Approximate values from a learned model for possibly hypothetical materials (not calculations).

With ML-r²SCAN, we obtain for Pt$_7$Cu intermetallic in #225 a bulk resistivity at room temperature of 10.1 uOhm cm.

Calculations on Ba12Mg23Ni23 in Fm-3m with ML-r²SCAN yield a bulk resistivity at room temperature of 83 uOhm cm.

Calculations on Y$_6$HfS$_8$ (yttrium hafnium sulfide) in #225 with ML-r²SCAN yield a bulk resistivity at room temperature of 40.2 uOhm cm.

Calculations on Mg$_2$Ti$_4$Ga$_{10}$Ni$_3$Pt in #31 with ML-r²SCAN yield a bulk resistivity at room temperature of 54 uOhm cm.